Surrogate-model predictions

We ran estimated r2SCAN+rVV10 on Fm-3m NaCl(110) on P3121 Se(10-10) and found that its work of separation is 0.2 J/m^2. We ran estimated r2SCAN+rVV10 on YGe (010) [Cmcm] grown on AgInTe2 (001) [I-42d] (remark: this method failed a lab check: work of separation) and found that its work of separation is 1.31 J/m^2. When MnPd (110) [P4/mmm] grown on V2O5 (001) [P21/m] is calculated with estimated r2SCAN+rVV10 (remark: this method failed a lab check: work of separation), the work of separation is 1.89 J/m^2. When NbSe2 (0001) [P63/mmc] grown on Te2O5 (100) [P21] is calculated with estimated r2SCAN+rVV10 (remark: this method failed a lab check: work of separation), the work of separation is 0.39 J/m^2. We ran estimated r2SCAN+rVV10 on MnIr (110) [P4/mmm] grown on Ti5Si3 (0001) [P63/mcm] and found that its work of separation is 4.31 J/m^2. When VB (010) [Cmcm] grown on ZrSi2 (010) [Cmcm] is calculated with estimated r2SCAN+rVV10, the work of separation is 4.85 J/m^2. When Lu (0001) [P63/mmc] grown on NbN (100) [Fm-3m] is calculated with estimated r2SCAN+rVV10, the work of separation is 3.1 J/m^2. We ran estimated r2SCAN+rVV10 on Cmcm TaB(001) on Pm-3m Sc3InN(110) and found that its work of separation is 3.04 J/m^2. We ran estimated r2SCAN+rVV10 on P63/mmc Co(0001) on P4/mmm FePd(101) and found that its work of separation is 3.86 J/m^2. We ran estimated r2SCAN+rVV10 on Pmc21 ScAlN2(110) [wurtzite (10-10)] on R-3m RbNdS2(10-11) and found that its work of separation is 0.76 J/m^2. When Zr2Si (101) [I4/mcm] grown on Si (110) [Fd-3m] is calculated with estimated r2SCAN+rVV10 (remark: this method failed a lab check: work of separation), the work of separation is 2.91 J/m^2. When LaGa2 (10-11) [P6/mmm] grown on TbAs (100) [Fm-3m] is calculated with estimated r2SCAN+rVV10, the work of separation is 1.34 J/m^2. When Pd5B2 (201) [C2/c] grown on Na2PtO2 (010) [Immm] is calculated with estimated r2SCAN+rVV10 (remark: this method failed a lab check: work of separation), the work of separation is 1.39 J/m^2. When Au (110) [Fm-3m] grown on Nb3B2 (111) [P4/mbm] is calculated with estimated r2SCAN+rVV10, the work of separation is 3.59 J/m^2. We ran estimated r2SCAN+rVV10 on Au (100) [Fm-3m] grown on HfSi2 (021) [Cmcm] and found that its work of separation is 2.71 J/m^2. We ran estimated r2SCAN+rVV10 on Pm-3m YPt3(110) on Fm-3m AgCl(110) (remark: this method failed a lab check: work of separation) and found that its work of separation is 2.4 J/m^2.